Machine-learning estimates, not calculations

compound; theory; remark; work of separation [J/m²]
C2 Ni5Ge3(100) on P-3m1 SrMg2Bi2(10-11); ML-r²SCAN+rVV10; this method failed a lab check: work of separation; 1.52
cubic Nb3Ge(100) deposited on tetragonal TlAlF4(001); ML-r²SCAN+rVV10; this method failed a lab check: work of separation; 0.92
Ce(001) in contact with AlF3(10−10); ML-r²SCAN+rVV10; this method failed a lab check: a work of adhesion's change between two substrates; 1.47
cubic TaIr3(100) deposited on rhombohedral SmSI(0001); ML-r²SCAN+rVV10; this method failed a lab check: work of separation; 0.87
cubic HfW2(100) deposited on tetragonal AgIn5Se8(001); ML-r²SCAN+rVV10; this method failed a lab check: work of separation; 2.93
hexagonal Hf5Ge3(10-10) deposited on cubic Co2FeAl(100); ML-r²SCAN+rVV10; -; 4.43
P63/mcm Zr5Al3C(10-11) on Fm-3m PbSe(100); ML-r²SCAN+rVV10; this method failed a lab check: work of separation; 1.98
cubic Pt(100) deposited on tetragonal NbAs(103); ML-r²SCAN+rVV10; -; 3.62
cubic MgAg(100) deposited on orthorhombic MoP2(010); ML-r²SCAN+rVV10; -; 2
I-42d CuInSe2(101) on P63mc CdS(10-10); ML-r²SCAN+rVV10; -; 0.59
cubic Ca(111) deposited on orthorhombic HfSi(001); ML-r²SCAN+rVV10; -; 1.91
hexagonal Mg(0001) deposited on cubic PdAs2(111); ML-r²SCAN+rVV10; -; 2
tetragonal NbP(001) deposited on orthorhombic Sr3SiO(010); ML-r²SCAN+rVV10; this method failed a lab check: work of separation; 1.46
orthorhombic Nb5B6(010) deposited on hexagonal Li3N(10-10); ML-r²SCAN+rVV10; this method failed a lab check: work of separation; 2.39
Ni(111) on W2C(111) (ζ-Fe2N structure); ML-r²SCAN+rVV10; this method has passed no lab check, and failed one on pairs that react; 3.82
orthorhombic TiSi(110) deposited on orthorhombic YGe(001); ML-r²SCAN+rVV10; -; 1.86